{"formula": "orthorhombic NiSnTb", "sg": "#62", "xc": "ML-DFT-r2SCAN", "absorptive part of the interband relative permittivity at 1.25 eV": 18.5}
{"formula": "ZrMnAl2FePd8", "sg": "Pm", "xc": "ML-DFT-r2SCAN", "absorptive part of the interband relative permittivity at 1.25 eV": 30.3}
{"formula": "orthorhombic Bi3Pd4PtSr2", "sg": "#34", "xc": "ML-r²SCAN+rVV10", "absorptive part of the interband relative permittivity at 1.25 eV": 20.0}
{"formula": "hexagonal Bi2Ga4La3PdZn2", "sg": "#191", "xc": "ML-DFT-r2SCAN", "absorptive part of the interband relative permittivity at 1.25 eV": 31.7}
{"formula": "orthorhombic CaGaZn2", "sg": "#38", "xc": "ML-DFT-r2SCAN", "absorptive part of the interband relative permittivity at 1.25 eV": 32.2}
{"formula": "orthorhombic B4Mo2V", "sg": "#71", "xc": "ML-DFT-r2SCAN", "absorptive part of the interband relative permittivity at 1.25 eV": 39.4}
{"formula": "HfPd4Zn3", "sg": "Pmma", "xc": "ML-DFT-r2SCAN", "absorptive part of the interband relative permittivity at 1.25 eV": 28.6}
{"formula": "cubic Nd7Sr", "sg": "#225", "xc": "ML-DFT-r2SCAN", "absorptive part of the interband relative permittivity at 1.25 eV": 34.1}
{"formula": "tetragonal AgGa8O5", "sg": "#82", "xc": "ML-DFT-r2SCAN", "absorptive part of the interband relative permittivity at 1.25 eV": 19.6}
{"formula": "LaAu2Al4", "sg": "Pnma", "xc": "ML-DFT-r2SCAN", "absorptive part of the interband relative permittivity at 1.25 eV": 27.1}
{"formula": "monoclinic IrLa3Li2", "sg": "#12", "xc": "ML-DFT-r2SCAN", "absorptive part of the interband relative permittivity at 1.25 eV": 27.4}
{"formula": "Ti13BiTe24Se", "sg": "R-3m", "xc": "ML-DFT-r2SCAN", "absorptive part of the interband relative permittivity at 1.25 eV": 16.4}